Estimated by a model fitted to DFT

Calculations on SiTe<sub>2</sub>(01-11) deposited on YB<sub>4</sub>(100) with ML-predicted r²SCAN+rVV10 yield a work of separation per unit area of 1.75 J m-2.

With ML-predicted r²SCAN+rVV10, we obtain for Fm-3m Al(111) on Pnnm Pd2B(101) a work of separation per unit area of 2.76 J m-2.

Calculations on the Sr(111)–Nb<sub>2</sub>C(01−11) interface with ML-predicted r²SCAN+rVV10 (remark: this method has passed no lab check, and failed one on pairs that react) yield an interface separation energy of 1.75 J m-2.

Calculations on NiSi<sub>2</sub>(110) deposited on Lu(10-10) with ML-predicted r²SCAN+rVV10 yield a work of separation per unit area of 2.97 J m-2.

With ML-predicted r²SCAN+rVV10, we obtain for YbHg(110) deposited on LaRh<sub>2</sub>(100) a work of separation per unit area of 2.43 J m-2.

Calculations on the Re(0001)–TiN(001) interface with ML-predicted r²SCAN+rVV10 (remark: this method has passed no lab check, and failed one on pairs that react) yield an interface separation energy of 2.41 J m-2.

With ML-predicted r²SCAN+rVV10, we obtain for ZrNi<sub>3</sub>(10-10) deposited on Ru(10-10) a work of separation per unit area of 5.8 J m-2.

With ML-predicted r²SCAN+rVV10, we obtain for the Sn(100)–LaInO<sub>3</sub>(001) interface (remark: this method failed a lab check: a work of adhesion's change between two substrates) an interface separation energy of 0.9 J m-2.

With ML-predicted r²SCAN+rVV10, we obtain for Tm<sub>2</sub>O<sub>3</sub>(110) deposited on Bi<sub>4</sub>Si<sub>3</sub>O<sub>12</sub>(110) a work of separation per unit area of 1.4 J m-2.

Calculations on Ni(100) deposited on BiInO<sub>3</sub>(100) with ML-predicted r²SCAN+rVV10 (remark: this method failed a lab check: work of separation) yield a work of separation per unit area of 2.01 J m-2.

With ML-predicted r²SCAN+rVV10, we obtain for NaMgF<sub>3</sub>(001) deposited on ZnAs(010) a work of separation per unit area of 0.49 J m-2.

With ML-predicted r²SCAN+rVV10, we obtain for RuS<sub>2</sub>(100) deposited on Bi<sub>2</sub>GeO<sub>5</sub>(100) a work of separation per unit area of 1.43 J m-2.

Calculations on Al<sub>5</sub>C<sub>3</sub>N(0001) deposited on RbHoSe<sub>2</sub>(0001) with ML-predicted r²SCAN+rVV10 yield a work of separation per unit area of 0.21 J m-2.

With ML-predicted r²SCAN+rVV10, we obtain for Ti(0001) deposited on BeS(100) (remark: this method failed a lab check: work of separation) a work of separation per unit area of 2.18 J m-2.

Calculations on YCuS<sub>2</sub>(100) deposited on YCuO<sub>2</sub>(11-20) with ML-predicted r²SCAN+rVV10 yield a work of separation per unit area of 1.26 J m-2.

Calculations on Rh(111) deposited on B<sub>13</sub>C<sub>2</sub>(0001) with ML-predicted r²SCAN+rVV10 yield a work of separation per unit area of 4.65 J m-2.